# A fitted model's guesses for real and hypothetical materials (not first-principles results)

Compound; Space group; Functional; Predicted electronic band gap [eV]
orthorhombic KAg2VS4; #40; ML-DD-r2SCANH with spin-orbit coupling; 2.23